Estimated by a model fitted to DFT

{"formula": "monoclinic ZrO2", "case": "Sr interstitial, q = +2", "xc": "ML-r2SCAN", "migration barrier [eV]": 2.22}
{"formula": "wurtzite GaN", "case": "substitutional Al on the Ga site paired with one Na atom in place of a host Ga atom at nearest-neighbour distance", "xc": "ML-HSE06", "remark": "shallow levels aren't counted", "thermodynamic charge transition level (+1/0) from the valence band [eV]": 0.12}
{"formula": "α-quartz SiO2", "case": "F occupying one O site paired with substitutional Lu on the Si site at nearest-neighbour distance", "xc": "ML-HSE06", "remark": "shallow levels aren't counted", "energy of the 0/-2 transition above the valence band top [eV]": 6.51}
{"formula": "diamond cubic Si", "sg": "Fd-3m", "case": "In_Si substitutional defect next to a single Be atom replacing Si", "xc": "ML-HSE06", "remark": "shallow levels aren't counted", "-1/-2 charge-state transition energy above the VBM [eV]": 0.58}
{"formula": "ZnTe", "case": "interstitial Ru atoms in charge state +2, zinc-blende", "xc": "surrogate r2SCAN", "kinetic barrier to long-range diffusion [eV]": 1.07}
{"formula": "β-Ga2O3", "case": "Cd_Ga substitution next to Ga replacing an O atom", "xc": "estimated HSE06", "remark": "shallow levels aren't counted", "(0/-1) level measured from the valence band maximum [eV]": 3.59}
{"formula": "Al2O3", "case": "Mn interstitial carrying total charge +4, corundum", "xc": "surrogate r2SCAN", "migration barrier [eV]": 3.88}
{"formula": "2H-WS2", "sg": "P63/mmc", "case": "single W vacancy immediately neighbouring one Ti atom in place of a host W atom", "xc": "ML-estimated HSE06", "remark": "shallow levels aren't counted", "transition level above valence band (0/-1) [eV]": 0.06}